Estimates, from a fitted model

For each compound: ML-estimated band gap [electron-volts]; ML-estimated static dielectric constant; ML-estimated thermal conductivity κ [W/(cm K)]
K₄Hf₃Se₁₃.₃S₀.₇ is 1.96, 11.8, 0.0089
KSiB₃O₇ is 7.41, 5.5, 0.0383
Li₂TeMoS₆ is 1.86, 11.0, 0.0146
zinc monoiodide (ZnI) is 3.38, 7.4, 0.0259
Na₀.₉Li₀.₁SbS₂ is 1.64, 27.9, 0.0102
Hg₁.₉₈Mn₀.₀₂GeSe₄ is 1.18, 17.7, 0.0074
FeSi0.95Ga0.05 is 0.30, 51, 0.108
Cs₂AgBi₀.₂₃Sb₀.₇₇Br₆ is 2.14, 13.4, 0.00354
BaAl₂SnSe₆ is 2.28, 12.8, 0.0058
NaCdSb (Pnma, No. 62) is 0.49, 23.2, 0.0110
CaBa₃LuO₁₀B₃ is 5.82, 11.5, 0.0163
SrZnSF is 3.03, 12.4, 0.0205
Ce₂N₃CF (Cmmm, No. 65) is 2.81, 15.3, 0.0350
EuIr₄S₈ is 0.90, 17.0, 0.0414
Gd₀.₄Sc₁.₆Se₃ is 1.07, 21.2, 0.0138
La₂Br₃N is 3.74, 12.4, 0.0136
Bi₁.₉Ga₀.₁Te₃ is 0.24, 121, 0.0111
beryllium arsenide (Be₃As₂) is 1.33, 13.0, 0.162
BeSnSe₄Ag₂ is 1.63, 10.2, 0.0069
FeSe0.75S0.25 is 0.82, 15.0, 0.0365
Nd₂Y₂NiBr₂O₆ is 2.97, 14.9, 0.0224
Sm₁.₄In₀.₆HgSe₄ is 1.56, 18.6, 0.0068
ScFeGe₂O₇ (P2₁/m, No. 11) is 2.79, 12.1, 0.052
V₄AgOF₉ is 1.78, 7.6, 0.0183
TlP₂SbS₆ is 2.30, 20.2, 0.0081
BaGa₆HgGeTe₁₃ is 1.02, 14.8, 0.0062
Pb₁.₉₅Ba₀.₀₅Ti₄O₉F₂ is 3.05, 63, 0.0168
CsCl₀.₈Br₀.₂ (Pm-3m, No. 221) is 7.67, 6.8, 0.0075
Pt₂AuP₂.₇Ge₀.₃ (P-4m2, No. 115) is 0.60, 18.0, 0.0282
Lu₀.₂Nd₀.₈VO₄ is 3.56, 11.6, 0.062
CdPr₂Se₄ is 1.77, 15.4, 0.0130
AlGeAgS₄ is 3.08, 8.2, 0.0084